Machine-learning estimates, not calculations

Crystal & Space group & Case & Theory & Remark & Result \\
\hline
MoS2 & P63/mmc & O migration by the interstitial mechanism, bulk 2H, charge -2 & estimated HSE06 & - & migration barrier 1.65 eV \\
alpha-Al2O3 & R-3c & Si on Al's site next to Ta on Al's site & ML-predicted HSE06 & - & pairing energy (energy cost of separating the pair) for Si$_\text{Al}$ (q = +1) + Ta$_\text{Al}$ (q = +2) -> (Si$_\text{Al}$–Ta$_\text{Al}$) (q = +3) -0.71 eV \\
GaAs & #216 & interstitial O diffusion, zinc-blende, q = 0 & ML-r2SCAN & - & migration barrier 1.9 eV \\
wurtzite AlN & - & Y–O complex (Y$_\text{Al}$–O$_\text{i}$) & estimated HSE06 & - & pairing energy (energy cost of separating the pair) for Y$_\text{Al}$ (q = 0) + O$_\text{i}$ (q = -2) -> (Y$_\text{Al}$–O$_\text{i}$) (q = -2) 0.8 eV \\
beta-Ga2O3 & C2/m & Si on O's site next to interstitial F & ML-HSE06 & - & pairing energy (energy cost of separating the pair) for Fermi level at the host's own trapped hole's level 1.15 eV \\
InGaZnO$_{4}$ & #10 & P–Zr complex (P$_\text{O}$–Zr$_\text{Ga}$), ordered arrangement of the alloy atoms & ML-HSE06 & shallow levels aren't counted & (6+/4+) transition level above the valence band 0.88 eV \\
ferroelectric orthorhombic HfO$_{2}$ & - & Sc–Na complex (Sc$_\text{Hf}$–Na$_\text{i}$) & ML-estimated HSE06 & - & pairing energy (energy cost of separating the pair) for Sc$_\text{Hf}$ (q = -1) + Na$_\text{i}$ (q = +1) -> (Sc$_\text{Hf}$–Na$_\text{i}$) (q = 0) 0.45 eV \\
CdTe & #216 & interstitial Si diffusion, zinc-blende, q = +4 & ML-HSE06 & - & migration barrier 1.35 eV \\
WSe2 & P63/mmc & Bi migration by the interstitial mechanism, bulk 2H, charge -1 & ML-predicted HSE06 & - & migration barrier 1.35 eV \\
HfZrO$_{4}$ & #7 & Be–H complex (Be$_\text{i}$–H$_\text{i}$), ordered arrangement of the alloy atoms & ML-HSE06 & - & pairing energy (energy cost of separating the pair) for n-type limit, E$_{F}$ = E$_{c}$ 0.35 eV \\
rock-salt MgO & - & Be–Ni complex (Be$_\text{Mg}$–Ni$_\text{Mg}$) & estimated HSE06 & - & pairing energy (energy cost of separating the pair) for Be$_\text{Mg}$ (q = 0) + Ni$_\text{Mg}$ (q = -2) -> (Be$_\text{Mg}$–Ni$_\text{Mg}$) (q = -2) 0.57 eV \\
wurtzite GaN & #186 & Sn–F complex (Sn$_\text{Ga}$–F$_\text{i}$) & estimated HSE06 & shallow levels aren't counted & (2+/0) transition level below the conduction band 3.08 eV \\
LaAlO3 & R-3c & Cd migration by the interstitial mechanism, rhombohedral, charge +2 & ML-r2SCAN & - & migration barrier 1.2 eV \\
monoclinic ZrO$_{2}$ & - & Be–Fe complex (Be$_\text{Zr}$–Fe$_\text{Zr}$) & estimated HSE06 & - & pairing energy (energy cost of separating the pair) for Be$_\text{Zr}$ (q = +1) + Fe$_\text{Zr}$ (q = +1) -> (Be$_\text{Zr}$–Fe$_\text{Zr}$) (q = +2) 0.42 eV \\
β-Si3N4 & P63/m & B on Si's site next to Zr on Si's site & ML-estimated HSE06 & - & pairing energy (energy cost of separating the pair) for B$_\text{Si}$ (q = -1) + Zr$_\text{Si}$ (q = -1) -> (B$_\text{Si}$–Zr$_\text{Si}$) (q = -2) -0.11 eV \\
GeO$_{2}$ & #136 & interstitial Mn diffusion, rutile, q = +2 & surrogate r2SCAN & - & migration barrier 0.47 eV \\